# Values estimated by a neural network for materials that may not exist

W$_6$Zr$_9$C$_8$O$_4$ (No. 127) / ML-r²SCAN / enthalpy of formation: -1.3 eV atom⁻¹